Estimated by a model fitted to DFT

Crystal & Space group & System & Theory & Remark & Result \\
\hline
β-Si3N4 & - & substitutional Sn on the Si site in the first coordination shell of an interstitial Fe atom & ML-predicted HSE06 & shallow levels aren't counted & charge transition level (+1/0) below the conduction band minimum 2.84 eV \\
c-Si & - & Ag_Si substitutional defect and one Co atom in place of a host Si atom on neighbouring sites & ML-predicted HSE06 & shallow levels aren't counted & transition level for 0/-1 relative to the VBM 0.74 eV \\
wurtzite AlN & - & nearest-neighbour pair of substitutional Cd on the Al site and Si substituting for Al & ML-estimated HSE06 & - & pair binding energy (Cd_Al(0) + Si_Al(+1) → Cd_Al–Si_Al(+1)) 0.24 eV \\
4H-SiC & - & B on Si's site next to interstitial N & surrogate HSE06 & - & fixed-charge binding energy for B_Si(0) + N_i(+2) → B_Si–N_i(+2) 2.97 eV \\
zinc-blende GaAs & - & Li_Ga-Te_As pair & surrogate HSE06 & shallow levels aren't counted & transition level above valence band (0/-1) 0.07 eV \\
monoclinic ZrO2 & P21/c & Si_O substitution beside lanthanum replacing a zirconium atom & ML-HSE06 & shallow levels aren't counted & ε(+5/+3) above the valence band maximum 2.5 eV \\
monoclinic HfO2 & P21/c & single Ca atom replacing Hf paired with Re at a site normally held by Hf at nearest-neighbour distance & surrogate HSE06 & - & binding energy, neutral complex from neutral partners 4.97 eV \\
wurtzite ZnO & - & substitutional tin on the zinc sublattice beside cadmium at a zinc site & ML-HSE06 & - & binding energy for all-neutral constituents 0.12 eV \\
B3 AlAs & - & magnesium on the aluminum site next to a tantalum atom occupying an aluminum site & surrogate HSE06 & - & reaction energy gain for Mg_Al(-1) + Ta_Al(0) → Mg_Al–Ta_Al(-1) 0.07 eV \\
α-quartz SiO2 & - & complex of substitutional Sc on the Si sublattice and an extra, interstitial H atom & estimated HSE06 & shallow levels aren't counted & thermodynamic charge transition level (0/-2) from the valence band 6.35 eV \\
InGaZnO4 & P2/m & nearest-neighbour pair of Hf occupying one Zn site and the Li-on-In substitution, an ordered alloy & ML-HSE06 & - & equilibrium binding energy at the valence band's top 0 eV \\
θ-Al2O3 & - & complex of N replacing an O atom and a K interstitial & estimated HSE06 & - & reaction energy gain for N_O(0) + K_i(+1) → N_O–K_i(+1) 0.08 eV \\
wurtzite GaN & - & Cl_N-N_i pair & surrogate HSE06 & - & binding energy (positive if they attract) (between neutral defects) 1.92 eV \\
HfSiO4 & I41/amd & single Be atom replacing Si as a nearest neighbour of As occupying one O site & ML-predicted HSE06 & - & fixed-charge binding energy (q = -1) 2.15 eV \\
Hf0.5Zr0.5O2 in hafnia's polar orthorhombic form, with Hf and Zr in alternate (001) planes & - & Cd_Hf substitution next to a zinc atom occupying a zirconium site & ML-HSE06 & - & binding energy (Fermi level at the conduction band's bottom) -0.56 eV \\
CoSi2 & Fm-3m & Ru migration by the vacancy mechanism, fluorite-type, on Si's site, paired with a vacancy of Si & ML-r2SCAN & - & energy barrier for diffusion (excluding formation) 2.03 eV \\
molybdenite (MoS2) & P63/mmc & aluminum in place of one molybdenum atom paired with a tungsten atom occupying a molybdenum site & ML-HSE06 & shallow levels aren't counted & transition level above valence band (-1/-2) 0.51 eV \\
C & Fd-3m & Sn at a site normally held by C paired with substitutional In on the C site at nearest-neighbour distance & estimated HSE06 & shallow levels aren't counted & E_C − ε(+2/+1) 5.27 eV \\
Ga2O3 & C2/m & migration of interstitial Fe, β-phase, charge 0 & surrogate HSE06 & - & migration barrier 0.18 eV \\
ZnS & F-43m & interstitial Pt carrying total charge 0, zinc-blende & ML-predicted HSE06 & - & migration barrier 0.81 eV \\
SiGe, ordered as zinc blende (the real alloy is random) & - & nearest-neighbor pair of substitutional palladium on the germanium sublattice and substitutional phosphorus on the silicon sublattice & surrogate HSE06 & - & binding energy of the neutral pair 1.26 eV \\
GaSb & F-43m & interstitial Hf diffusion, zinc-blende, charge +2 & surrogate r2SCAN & - & hopping barrier for long-range diffusion 1.61 eV \\
zinc-blende InP & - & S(i) with charge -2 & ML-estimated HSE06 & - & rate-limiting migration barrier 1.15 eV \\
GaP & - & interstitially diffusing Hf, q = +4, zinc-blende & estimated r2SCAN & - & migration barrier 2.37 eV \\